Machine-learning estimates, not calculations

formula & method & remark & ideal work of separation [J m-2] \\
\hline
zinc-blende ZnTe(110) covered by orthorhombic HfSi(110) & ML-predicted r2SCAN+rVV10 & this method failed a lab check: work of separation & 1.04 \\
orthorhombic BaI$_{2}$(001) covered by CsCl-type HoHg(110) & ML-predicted r2SCAN+rVV10 & this method failed a lab check: work of separation & 0.78 \\
Ca(111) on ZnAl2O4(001) (spinel structure) & ML-predicted r2SCAN+rVV10 & this method failed a lab check: a work of adhesion's change between two substrates & 1.62 \\
tetragonal Sr$_{2}$ZnN$_{2}$(001) covered by rock-salt LiF(100) & ML-predicted r2SCAN+rVV10 & - & 0.56 \\
P63mc MoN(10-10) on Pm-3m Ti3AlC(100) & ML-predicted r2SCAN+rVV10 & - & 4.42 \\
orthorhombic BaZnOS(110) covered by β′-TaRu(101) & ML-predicted r2SCAN+rVV10 & this method failed a lab check: work of separation & 2.69 \\
cubic BaZrO$_{3}$(110) covered by monoclinic Ba$_{2}$ZnO$_{3}$(010) & ML-predicted r2SCAN+rVV10 & - & 1.05 \\
Pd(001)/rutile-structured TiO$_{2}$(100) & ML-predicted r2SCAN+rVV10 & this method failed a lab check: a work of adhesion's change between two substrates & 0.91 \\
face-centered cubic Ag(111) covered by hexagonal Mg(10-11) & ML-predicted r2SCAN+rVV10 & - & 1.92 \\
hexagonal LaGa$_{2}$(0001) covered by α-MoB(001) & ML-predicted r2SCAN+rVV10 & - & 2.89 \\
P63/mmc NiAs(10-11) on P4/mmm NbIr(100) & ML-predicted r2SCAN+rVV10 & - & 3.71 \\
Cmcm ScGe(111) on Fm-3m NaI(100) & ML-predicted r2SCAN+rVV10 & this method failed a lab check: work of separation & 0.44 \\